Learned estimates of DFT results for known or invented materials.

Q: What does ML-hybrid DFT (HSE06) give for H_i in bismuth scandium oxide BiScO4 (Cmmm, no. 65) (remark: further charges may be stable)?
A: The (1+/0) donor level below the conduction band is 0.0 eV.

Task: estimate the ML-r2SCAN+rVV10 and r2SCAN result for K8H3Br4Cl (R-3m, no. 166).
Answer: Eb (electron polaron) 121 meV

Q: What does ML-DFT (r2SCAN) give for Ge18H19BrO2 (P21, no. 4)?
A: The non-SOC r2SCAN band gap is 2.0 eV.

Task: estimate the ML-DFT (r2SCAN) result for intermetallic Ti10Ga10Ni3Rh2 (I41/amd, no. 141).
Answer: Pugh ratio (K/G) 1.8